| Crystal | Symmetry | Method | Static dielectric constant |
|---|---|---|---|
| BaGaAsO | P6_3mc | ML-r2SCAN | 14 |
| Cs10U2Ni5Ag3O20 | P21/m | ML-r²SCAN+U and HSE06 | 10 |
| FrBrF4 | Immm | ML-r2SCAN | 7 |
| SrMg8Sb6 | R-3 | ML-r²SCAN and r²SCAN+rVV10 | 17 |
| Y5AlSi6O21 | C2 | ML-r2SCAN | 9 |
| Cs2ReCl6 | Fm-3m | ML-r²SCAN and r²SCAN+rVV10 | 4.9 |
| C12H15ClN2OS | P-1 | ML-r2SCAN | 4.1 |
| SrNi2F8 | C2/m | ML-r²SCAN and HSE06 | 8 |
| Ca3MnV2WO12 | P21 | ML-r²SCAN+U, with HSE06's ε∞ | 24 |
| Li2La2Mg2MoWN8 | P-1 | ML-r2SCAN | 16 |
| NaCuSi3S7 | P2_1/c | ML-r²SCAN and HSE06 | 7 |
| Na4P4O12·4H2O | P21/c | ML-r²SCAN, with HSE06's ε∞ | 5.1 |
| Hf4U3Zn3Pd2O24 | P4mm | ML-r²SCAN and HSE06 | 17 |
| C24H20BNa | I-42m | ML-r²SCAN and r²SCAN+rVV10 | 3.6 |
| MgMn4S5 | R-3m | ML-r²SCAN and r²SCAN+rVV10 | 19 |
| Mg2Hf5O12 | P1 | ML-r2SCAN | 19 |
| TaCuSnF12 | Pmna | ML-r²SCAN and r²SCAN+rVV10 | 7 |
| KNdSiTe4 | P2_1 | ML-r²SCAN and r²SCAN+rVV10 | 11 |
| RbCaF3 | R3c | ML-r2SCAN | 8 |
| Zn(OH)2 | P-3m1 | ML-r²SCAN and r²SCAN+rVV10 | 10 |
| LiYMo2O8 | I-4 | ML-r2SCAN | 14 |
| Mg4MoO7 | Pm-3m | ML-r2SCAN | 40 |
| Fe2Co2O5 | P-1 | ML-r²SCAN+U and HSE06 | 15 |
| KTaO2N5 | P42/m | ML-r2SCAN | 12 |